Surrogate-model predictions

When an extra F atom between lattice sites as a nearest neighbour of Ag on the Hf sublattice in monoclinic HfO2 is calculated with estimated HSE06, the pair binding energy at total charge -2 is 1.23 eV.

We ran surrogate HSE06 on a single Be atom replacing Al and F at a site normally held by O on neighbouring sites in α-Al2O3 [R-3c] (remark: shallow levels aren't counted) and found that its thermodynamic +2/+1 level above the valence band is 0.39 eV.